Surrogate-model predictions

surrogate r2SCAN gives Cu atom at an interstitial site in charge state +2 in 4H-SiC an energy barrier for diffusion (excluding formation) of 1.74 eV.